Surrogate-model predictions.

Al2 As1 Mn2 N1 Sr2 [P3m1, no. 156] was studied in ML-DFT (r2SCAN), where its density equals 4.2 g/cm³.
YGaMoO6 [Pna21] was studied in ML-DFT (r2SCAN), where its density equals 5.7 g/cm³.
O4 Sn1 Ti1 [Pc, no. 7] was studied in ML-r²SCANh, where its density equals 5.8 g/cm³.
Within ML-r²SCAN+U, F8 K3 V1 [P6_3mc, no. 186] is found to have a density of 2.9 g/cm³.
Within ML-DFT (r2SCAN), Al15TiW8O48 [P312] is found to have a density of 6.5 g/cm³.
V2RhCu3 [P4/mmm] was studied in ML-DFT (r2SCAN), where its density equals 8.8 g/cm³.
As3 Ba1 [Pbca, no. 61] was studied in ML-DFT (r2SCAN), where its density equals 5.3 g/cm³.
B4 Bi1 Fe3 O12 [R-3c, no. 167] was studied in ML-DFT (r2SCAN), where its density equals 5.1 g/cm³.